# Predictions of a model fitted to DFT for possibly hypothetical materials (not calculations)

With ML-r2SCAN+rVV10 with HSE06 band edges, we obtain for the TaN(10-11) (P-62m)/Li<sub>2</sub>Te(111) interface (remark: this method failed a lab check) an electron barrier of 1.18 eV.